Estimates for ideal, clean interfaces

I4/mcm TiSb₂(101) deposited on Pnma SrRuO₃(100)
functional: surrogate r2SCAN+rVV10
ideal work of separation (W_sep): 2.3 J m⁻²

P6/mmm LaGa₂(10-12) deposited on Fd-3m TiW(110) [bcc (110)]
functional: surrogate r2SCAN+rVV10
ideal work of separation (W_sep): 2.79 J m⁻²

P4₁32 Ta₃Al₂C(110) deposited on F-43m GaAs(110)
functional: surrogate r2SCAN+rVV10
remark: this method failed a lab check: work of separation
ideal work of separation (W_sep): 2.15 J m⁻²

Pbca HfO₂(010) deposited on P-1 HfZrO₄(001) [baddeleyite (001)]
functional: surrogate r2SCAN+rVV10
ideal work of separation (W_sep): 3.41 J m⁻²

Fm-3m Pd(110) deposited on P4₂/mnm NiF₂(100)
functional: surrogate r2SCAN+rVV10
remark: this method failed a lab check: work of separation
ideal work of separation (W_sep): 0.76 J m⁻²

P6/mmm YGa₂(0001) deposited on P3₁21 BiPO₄(10-10)
functional: surrogate r2SCAN+rVV10
remark: this method failed a lab check: work of separation
ideal work of separation (W_sep): 2.53 J m⁻²

Pm-3m YZn(111) deposited on Fm-3m ScS(100)
functional: surrogate r2SCAN+rVV10
ideal work of separation (W_sep): 1.29 J m⁻²

C2/m Ga2O3(100) on R-3m SrCN2(01-12)
functional: surrogate r2SCAN+rVV10
ideal work of separation (W_sep): 0.96 J m⁻²

P4/mmm PdHg(110) deposited on Fm-3m NaCl(100)
functional: surrogate r2SCAN+rVV10
remark: this method failed a lab check: work of separation
ideal work of separation (W_sep): 0.3 J m⁻²

P2₁/c MoO₂(100) deposited on Fm-3m CoSi₂(111)
functional: surrogate r2SCAN+rVV10
ideal work of separation (W_sep): 1.7 J m⁻²

Fm-3m Ir(111) deposited on R-3m BaGeF₆(11-20)
functional: surrogate r2SCAN+rVV10
remark: this method failed a lab check: work of separation
ideal work of separation (W_sep): 0.46 J m⁻²

P-3m1 TiSe2(0001) on I41/amd Sn(100)
functional: surrogate r2SCAN+rVV10
ideal work of separation (W_sep): 0.54 J m⁻²

Fm-3m Al(110) deposited on P4/nmm NdOBr(001)
functional: surrogate r2SCAN+rVV10
remark: this method failed a lab check: work of separation
ideal work of separation (W_sep): 0.28 J m⁻²

Cmcm Nb₂B₃(010) deposited on R-3m Ba₂PCl(10-14)
functional: surrogate r2SCAN+rVV10
remark: this method failed a lab check: work of separation
ideal work of separation (W_sep): 1.45 J m⁻²

Im-3m Li(110) deposited on Fm-3m Ir(100)
functional: surrogate r2SCAN+rVV10
ideal work of separation (W_sep): 3.87 J m⁻²

I4₁/amd ScPO₄(100) deposited on Ibam SiSe₂(100)
functional: surrogate r2SCAN+rVV10
ideal work of separation (W_sep): 0.17 J m⁻²